# Output of a DFT surrogate for known or invented materials (not simulated directly)

We ran ML-r²SCAN on the crystalline Hf₃TiN₄/amorphous HfO₂ interface (remark: a learned potential made the glass) and found that its unrelaxed W_sep is 2.58 J m-2.
We ran ML-r²SCAN+rVV10 on C5H4O4N2 [P21] and found that its ΔHf is -0.30 eV atom⁻¹.
When CdNaP₃O₉ [P1̄] is calculated with ML-HSE06, the predicted bandgap energy is 6.50 eV.
When I41/amd BaCu2O2(100) on P4/nmm NdOBr(001) is calculated with ML-r²SCAN+rVV10 (remark: this method failed a lab check), the work of separation W_sep is 0.35 J m-2.
We ran ML-r²SCAN on ordered Ga₀.₅Al₀.₅P [R3m] and found that its r2SCAN electronic dielectric constant is 8.3.
When SnBa₅S₆ [C2/m] is calculated with ML-r²SCAN, the high-frequency relative permittivity is 5.29.
When LiNbO₃ (112̄0) [R3c]/MoS₂ (0001) [P6₃/mmc] is calculated with ML-r²SCAN+rVV10 with HSE06 band edges, the valence band offset of LiNbO₃ with respect to MoS₂ is -2.85 eV.
When Ge (001) covered by Mn₅Si₃ is calculated with ML-r²SCAN, the interfacial energy σ is 2.52 J m-2.